# Values estimated by a neural network for materials that may not exist (not first-principles results)

When Sc$_3$NbB$_6$ (Amm2, #38) is calculated with ML-r2SCAN, the real permittivity ε′ at 633 nm is 6. We ran ML-r2SCAN on Cu7InAl2 (I4/mmm) and found that its real permittivity ε′ at 633 nm is -16. When Ba$_2$ZrB$_{18}$ (P4/mmm, #123) is calculated with ML-r2SCAN, the real permittivity ε′ at 633 nm is 8. When SrPd3Cu2 (P6/mmm) is calculated with ML-r2SCAN, the real permittivity ε′ at 633 nm is -5. When Mn$_2$TaGa (P4/mmm, #123) is calculated with ML-r2SCAN, the real permittivity ε′ at 633 nm is 5. We ran ML-r2SCAN on Pd$_4$CuIn (Cmmm, #65) and found that its real permittivity ε′ at 633 nm is -9. When Ag3Au3In (Cm) is calculated with ML-r2SCAN, the real permittivity ε′ at 633 nm is -17. We ran ML-r2SCAN on Mg2Pt3K4Ge (P-4m2) and found that its real permittivity ε′ at 633 nm is -3. We ran ML-r2SCAN on Sr2PtMgN (Imm2) and found that its real permittivity ε′ at 633 nm is 4. We ran ML-r2SCAN on Zn$_3$Si$_8$RuW$_3$C$_3$ (P2/m, #10) and found that its real permittivity ε′ at 633 nm is 15. We ran ML-r2SCAN on NbZnGa2 (I-4m2) and found that its real permittivity ε′ at 633 nm is 12. When Cu$_2$Ti$_3$Ir (P6$_3$/mmc, #194) is calculated with ML-r2SCAN, the real permittivity ε′ at 633 nm is -3. When PtPd$_5$Au$_6$ (Cmmm, #65) is calculated with ML-r2SCAN, the real permittivity ε′ at 633 nm is -9. We ran ML-r2SCAN on AgIrP (P2$_1$3, #198) and found that its real permittivity ε′ at 633 nm is 7. When Sc$_3$SiN (Pm$\bar{3}$m, #221) is calculated with ML-r2SCAN, the real permittivity ε′ at 633 nm is 1. We ran ML-r2SCAN on Hf$_3$Fe$_5$Sn$_6$Pt$_4$Au$_4$ (P4/mmm, #123) and found that its real permittivity ε′ at 633 nm is -1. We ran ML-r2SCAN on Zr$_6$BiCa$_3$As$_2$ (C2/m, #12) and found that its real permittivity ε′ at 633 nm is 2. When K2Ba6BiRh2N2 (Cm) is calculated with ML-r2SCAN+rVV10, the real permittivity ε′ at 633 nm is 4. When Rb$_3$Y$_2$ZnGe$_6$ (P4/mbm, #127) is calculated with ML-r2SCAN, the real permittivity ε′ at 633 nm is 6. When Ti$_4$Ni$_2$GeSi (P$\bar{4}$m2, #115) is calculated with ML-r2SCAN, the real permittivity ε′ at 633 nm is 4. We ran ML-r2SCAN on ScHfZn$_4$ (Immm, #71) and found that its real permittivity ε′ at 633 nm is -4. When Y$_2$Ga$_7$Al (P$\bar{4}$m2, #115) is calculated with ML-r2SCAN, the real permittivity ε′ at 633 nm is -8. We ran ML-r2SCAN on Ti3AlTe3Pt12Se15 (P-4m2) and found that its real permittivity ε′ at 633 nm is 12. We ran ML-r2SCAN on ZnIrCu$_4$ (F$\bar{4}$3m, #216) and found that its real permittivity ε′ at 633 nm is -8. When PuTe$_2$ (P4/nmm, #129) is calculated with ML-r2SCAN+rVV10, the real permittivity ε′ at 633 nm is 2. We ran ML-r2SCAN on LaCo$_2$Au$_2$ (I4/mmm, #139) and found that its real permittivity ε′ at 633 nm is -2. When In4PTeSe2 (P2/m) is calculated with ML-r2SCAN, the real permittivity ε′ at 633 nm is 7. When PtMg9Pd3 (C2/m) is calculated with ML-r2SCAN, the real permittivity ε′ at 633 nm is -13. We ran ML-r2SCAN on Zr$_4$IrGa (P4/mcc, #124) and found that its real permittivity ε′ at 633 nm is -4. When TiPtSi (Imma, #74) is calculated with ML-r2SCAN, the real permittivity ε′ at 633 nm is 4. When OsHfW$_4$ (F$\bar{4}$3m, #216) is calculated with ML-r2SCAN, the real permittivity ε′ at 633 nm is 10. When Ta2Rh2Pt (C2/m) is calculated with ML-r2SCAN, the real permittivity ε′ at 633 nm is 3.